Estimates, from a fitted model

For each compound: ML-estimated Debye temperature [kelvin]; ML-estimated coefficient of thermal conductivity [W/mK]
LiCaAs: 386 4.21
LuGa5Ni: 315 38.1
Zr5Ge2.41Ru0.59: 316 7.0
Fe2Zr2O7: 562 5.6
DyRe4Ge2: 285 8.1
Al2Si: 453 68
Mo5Si1.7P1.3 (I4/mcm, No. 140): 412 13.8
Nb3MoS6: 428 4.75
BaCu2GeS2Se2 (P3221, No. 154): 264 0.82
KCrSnO4: 415 3.15
CoBi: 244 15.9
TiPtSb: 261 4.52
PdN3 (R-3): 276 17.9
Y0.99La0.01As0.994P0.006O4: 487 9.8
Ga0.25Al1.75Se3: 263 1.44
KGdSe2: 226 2.30
Pr3ZrAs5: 272 6.5
ZrBiIr: 253 6.5
Ag8SnTe6Pb2S2: 125 0.189
CeGeSi: 313 12.9
Sr2BeSb2 (P63/mmc, No. 194): 238 1.82
Ca2YWO6: 483 2.64
V0.68Nb0.32: 320 13.9
NiTe1.8Se0.2: 225 15.9